Machine-learning estimates, not calculations

formula  theory  remark  interface separation energy [J/m^2]
barium metaplumbate (110) grown on lanthanum yttrium oxide (110)  ML-predicted r2SCAN+rVV10  -  2.69
titanium disilicide (001) (Fddd) grown on RbNdS2(10-14)  ML-predicted r2SCAN+rVV10  this method failed a lab check: work of separation  0.82
P42/mnm Ti2N(110) on P-3m1 SrMg2N2(0001)  ML-predicted r2SCAN+rVV10  this method failed a lab check: work of separation  2.66
I-42d ZnCN2(100) on Pca21 Bi2MoO6(100)  ML-predicted r2SCAN+rVV10  -  0.94
Ni3Sn4(100) grown on aluminum(100)  ML-predicted r2SCAN+rVV10  -  2.79
molybdenum diboride (10-14) grown on silver subfluoride (01-11)  ML-predicted r2SCAN+rVV10  -  1.91
Fm-3m ScSb(100) on P6/mmm ScB2(10-11)  ML-predicted r2SCAN+rVV10  -  1.74
chromium aluminum carbide (0001) grown on gadolinium vanadate (100)  ML-predicted r2SCAN+rVV10  this method failed a lab check: work of separation  1.78
lead(100) grown on sodium(111)  ML-predicted r2SCAN+rVV10  -  0.86
nickel nitride (10-11) grown on cubic copper(I) iodide (110)  ML-predicted r2SCAN+rVV10  this method failed a lab check: work of separation  1.8
PtSn(10-11) grown on dicobalt boride (101)  ML-predicted r2SCAN+rVV10  -  3.15
dysprosium dihydride (111) grown on antimony telluride (0001)  ML-predicted r2SCAN+rVV10  this method failed a lab check: work of separation  0.87
LiPd(0001) grown on lanthanum hexaboride (111)  ML-predicted r2SCAN+rVV10  -  2.16
ScPtSb(110) grown on iron monosilicide (110)  ML-predicted r2SCAN+rVV10  -  3.23
P63/mmc ScTe(10-11) on Fm-3m Au(100)  ML-predicted r2SCAN+rVV10  -  2.61
molybdenum(110) grown on Ta3I7(001)  ML-predicted r2SCAN+rVV10  this method failed a lab check: work of separation  0.91
ZrNi3(10-10) grown on diniobium carbide (100)  ML-predicted r2SCAN+rVV10  -  3.75
sodium(100) grown on MgAg(110)  ML-predicted r2SCAN+rVV10  -  0.9
niobium monoxide (100) grown on Cs2HgO2(001)  ML-predicted r2SCAN+rVV10  this method failed a lab check: work of separation  1.88
nickel(111) grown on nickel nitride (11-21)  ML-predicted r2SCAN+rVV10  -  3.91
silver(111) grown on fcc cobalt(110)  ML-predicted r2SCAN+rVV10  -  2.74
silicon(110) grown on zinc aluminate (100)  ML-predicted r2SCAN+rVV10  -  2.86
dimolybdenum nitride (101) grown on magnesium(10-10)  ML-predicted r2SCAN+rVV10  -  2.96
I41md NbP(101) on Fm-3m Tl2PtCl6(111)  ML-predicted r2SCAN+rVV10  this method failed a lab check: work of separation  1.47